Crystal & Space group & System & Functional & Remark & Result \\
\hline
BiCl$_4$Li(211) surface & I4$_1$/a, tetragonal & from the bulk band edges & ML-r²SCAN+rVV10 & - & valence band maximum below the vacuum level 7.78 eV \\
As$_4$O$_{11}$V$_2$ & P321, trigonal & temperature: 300 & ML-r²SCAN+D4 & - & average lattice thermal conductivity κ$_L$ at room temperature without isotope scattering (Boltzmann transport equation, r2SCAN) 1.35 W/(m·K) \\
C$_{14}$H$_{14}$CoO$_7$ & Cm, monoclinic & - & ML-HSE06 & - & estimated band gap 3.52 eV \\
amorphous N29H30B21Si20 at 1.950 g/cm³ & - & - & ML-r2SCAN & a learned potential made the glass & ε(0) 6.32 \\